compound & theory & remark & electron barrier height [eV] \\
\hline
C-type Dy$_{2}$O$_{3}$ (110) contacted by tetragonal Sr$_{2}$Nb$_{5}$O$_{9}$ (001) & ML-r2SCAN+rVV10 with HSE06 band edges & this method failed a lab check; 4f levels left out & 1.63 \\
InSe (0001) [P$\bar{6}$m2] contacted by hexagonal Tb (0001) & ML-r2SCAN+rVV10 with HSE06 band edges & this method failed a lab check; 4f levels left out & 0.74 \\
hexagonal Na$_{3}$P (10$\bar{1}$0) contacted by hexagonal Sr (10$\bar{1}$0), lattice match 2 & ML-r2SCAN+rVV10 with HSE06 band edges & this method failed a lab check & -0.28 \\
P63/mmc Nb2AlC(0001) on R-3m CuAlO2(01-12) & ML-r2SCAN+rVV10 with HSE06 band edges & this method failed a lab check & 1.48 \\
cubic PbSe (100) contacted by cubic AcH$_{2}$ (110) & ML-r2SCAN+rVV10 with HSE06 band edges & this method failed a lab check & -0.59 \\
P63/mmc Ti(0001) on P42/mnm TiO2(110) & ML-r2SCAN+rVV10 with HSE06 band edges & this method failed a lab check & 0.28 \\
tetragonal Ag$_{2}$BaGeS$_{4}$ (100) contacted by fluorite-type NiSi$_{2}$ (111) & ML-r2SCAN+rVV10 with HSE06 band edges & this method failed a lab check & 1.04 \\
pyrochlore La$_{2}$Sn$_{2}$O$_{7}$ (100) contacted by hexagonal Ti (0001) & ML-r2SCAN+rVV10 with HSE06 band edges & this method failed a lab check & 0.22 \\